Surrogate-model predictions

compound	symmetry	system	theory	remark	result
In2O3	Ia-3	Cl in interstitial configuration in the +3 charge state, bixbyite	ML-HSE06	-	hopping barrier for long-range diffusion 1.76 eV
wurtzite GaN	-	complex of the C interstitial and Y on the Ga sublattice at nearest-neighbour separation	ML-estimated HSE06	-	charge-neutral pair binding energy 0.39 eV
bulk 2H-MoS2	-	B substituting for Mo next to Be replacing a Mo atom	ML-estimated HSE06	shallow levels aren't counted	thermodynamic -1/-2 level above the valence band 0.68 eV
InGaZnO4	P2/m	one Te atom in place of a host O atom adjacent to N substituting for O, an ordered alloy	ML-estimated HSE06	-	pair binding energy for a Fermi level at mid-gap 0.65 eV
4H-SiC	-	N interstitial and a single Sc atom replacing C side by side	ML-estimated HSE06	-	charge-conserving binding energy for Sc_C(+1) + N_i(+1) → Sc_C–N_i(+2) 1.61 eV
GaSb	-	Mo atom at an interstitial site with charge 0, zinc-blende	ML-r2SCAN	-	activation energy for migration 1 eV
C	Fd-3m	vacancy-mediated Br_C (V_C partner) in charge state -1, diamond-cubic	ML-predicted HSE06	-	migration barrier 9.12 eV
cubic BAs	-	Ag on B's site next to Te on As's site	estimated HSE06	-	charge-neutral pair binding energy 2.03 eV
GaP	-	Ca_Ga–V_Ga complex carrying total charge -4, zinc-blende	ML-predicted r2SCAN	-	migration barrier 2.24 eV
silicon	-	1NN complex of one Zn atom in place of a host Si atom with an extra Na atom between lattice sites	ML-HSE06	-	charge-conserving binding energy for Zn_Si(-2) + Na_i(+1) → Zn_Si–Na_i(-1) 1.12 eV
α-quartz SiO2	-	single As atom replacing O immediately neighbouring substitutional Ge on the Si site	ML-HSE06	-	defect-pair binding energy for As_O(+3) + Ge_Si(0) → As_O–Ge_Si(+3) 1.88 eV
wurtzite ZnO	-	substitutional Ti on the Zn sublattice next to a Mn interstitial	ML-HSE06	-	reaction energy gain for Ti_Zn(+2) + Mn_i(+1) → Ti_Zn–Mn_i(+3) -0.9 eV